Surrogate-model predictions

## HfO2 in Pca21, complex of Sr in place of one Hf atom and a Ni_i interstitial
ML-HSE06 results
remark: shallow levels aren't counted
+1/0 level relative to the VBM: 1.63 eV

## 4H-SiC, Ge at a Si site paired with Ta replacing a Si atom
surrogate HSE06 results
remark: shallow levels aren't counted
(0/-1) level measured from the valence band maximum: 2.94 eV

## α-Al2O3 in R-3c, O atom occupying an Al site paired with a Te atom occupying an O site
ML-predicted HSE06 results
remark: shallow levels aren't counted
ε(+2/+1) − E_V: 1.61 eV

## HfZrO4 in Pc, La-on-Zr substitution next to a single Se atom replacing O, an ordered alloy
ML-HSE06 results
remark: shallow levels aren't counted
transition level above valence band (+3/+1): 1.34 eV

## wurtzite GaN, Be on Ga's site next to interstitial Mn
ML-estimated HSE06 results
remark: shallow levels aren't counted
transition level above valence band (+2/+1): 1.4 eV

## monoclinic ZrO2, Si_O substitutional defect directly beside Sr substituting for Zr
ML-HSE06 results
remark: shallow levels aren't counted
transition level above valence band (+2/0): 3.22 eV

## C in Fd-3m, empty C lattice site and a single B atom replacing C on neighbouring sites
ML-HSE06 results
remark: shallow levels aren't counted
0/-1 ionization level above the VBM: 1.56 eV

## cubic GaP, Mg_Ga-V_P complex
estimated HSE06 results
remark: shallow levels aren't counted
ε(0/-1) − E_V: 1.49 eV

## β-Ga2O3 in C2/m, 1NN complex of Al at a site normally held by Ga with Te at a site normally held by O
ML-predicted HSE06 results
remark: shallow levels aren't counted
transition level for +6/+4 relative to the VBM: 0.4 eV

## diamond cubic Si, single O atom replacing Si paired with N at a site normally held by Si at nearest-neighbour distance
estimated HSE06 results
remark: shallow levels aren't counted
location of ε(+1/0) above the valence band edge: 0.93 eV

## wurtzite AlN, substitutional B on the Al sublattice paired with Fe substituting for Al
ML-predicted HSE06 results
remark: shallow levels aren't counted
ε(0/-1) referenced to the valence band edge: 3.3 eV